Learned estimates of DFT results (not first-principles results).

K-Au-Mg compound KAuMg2 [#160], neutral point defect V_Mg, Mg-rich regime by ML-r²SCAN => defect formation enthalpy ΔH_f 0.90 eV
tantalum aluminum carbide Ta12Al3C8 [#193], neutral point defect V_Al, Al-rich regime by ML-r²SCAN => defect formation enthalpy ΔH_f 2.35 eV
rubidium manganese plutonium oxide RbMnPuO6 [#149], neutral point defect V_O, O-rich regime by ML-r²SCAN => defect formation enthalpy ΔH_f 1.96 eV
Pt-Cu-In compound Pt5Cu2In [#47], neutral point defect V_Cu, Cu-rich regime by ML-r²SCAN => defect formation enthalpy ΔH_f 1.06 eV
K2Sr8Te9 [P4/nmm], neutral K vacancy, K-rich by ML-r2SCAN+rVV10 => defect formation enthalpy ΔH_f 2.77 eV
cesium carbide CsC5 [#15], neutral point defect V_C, C-rich regime by ML-r²SCAN => defect formation enthalpy ΔH_f 2.78 eV
CaBaO2 [P3121], neutral O vacancy, O-rich by ML-r²SCAN => defect formation enthalpy ΔH_f 6.24 eV
Na8Sr2Al2Sb2Se5 [#166], neutral point defect V_Se, Se-rich regime by ML-r²SCAN => defect formation enthalpy ΔH_f 4.99 eV
LaZrCu10 [Pmmm], neutral La vacancy, La-rich by ML-r²SCAN => defect formation enthalpy ΔH_f 2.99 eV
lanthanum aluminum oxide (LaAlO3) [#62], neutral point defect V_O, O-rich regime by ML-HSE => defect formation enthalpy ΔH_f 6.63 eV
Mg2Be4SnHg4Se12 [P-1], neutral Hg vacancy, Hg-rich by ML-r2SCAN+rVV10 => defect formation enthalpy ΔH_f 2.01 eV
aluminum zirconium selenide AlZr4Se8 [#216], neutral point defect V_Al, Al-rich regime by ML-r²SCAN => defect formation enthalpy ΔH_f 1.31 eV
aluminium oxyfluoride (AlOF) [#129], neutral point defect V_Al, Al-rich regime by ML-r²SCAN => defect formation enthalpy ΔH_f 13.50 eV
lead thorium sulfide Pb2Th3S7 [#173], neutral point defect V_S, S-rich regime by ML-r²SCAN => defect formation enthalpy ΔH_f 3.60 eV
HfSc5S2N3 [Pnma], neutral N vacancy, N-rich by ML-r²SCAN => defect formation enthalpy ΔH_f 4.50 eV
Na2MnSiO4 [Pca21], neutral O vacancy, O-rich by ML-r²SCAN => defect formation enthalpy ΔH_f 5.73 eV
Ag6Zr6ICl18 [P1], neutral Ag vacancy, Ag-rich by ML-r²SCAN => defect formation enthalpy ΔH_f 0.02 eV
NiInGaO4 [R3m], neutral In vacancy, In-rich by ML-r²SCAN => defect formation enthalpy ΔH_f 7.72 eV
CrV2S4 [C2/m], neutral V vacancy, V-rich by ML-r²SCAN => defect formation enthalpy ΔH_f 3.14 eV
ScInN2 [R-3m], neutral N vacancy, N-rich by ML-r²SCAN => defect formation enthalpy ΔH_f 2.53 eV
La-Hf-Pd compound LaHf4Pd2 [#136], neutral point defect V_Pd, Pd-rich regime by ML-r²SCAN => defect formation enthalpy ΔH_f 2.95 eV
Cu2HgSiTeS3 [#8], neutral point defect V_Cu, Cu-rich regime by ML-r²SCAN => defect formation enthalpy ΔH_f 0.27 eV
VTc [Pm-3m], neutral V vacancy, V-rich by ML-r²SCAN => defect formation enthalpy ΔH_f 3.79 eV
InGeSe [#166], neutral point defect V_In, In-rich regime by ML-r²SCAN => defect formation enthalpy ΔH_f 2.59 eV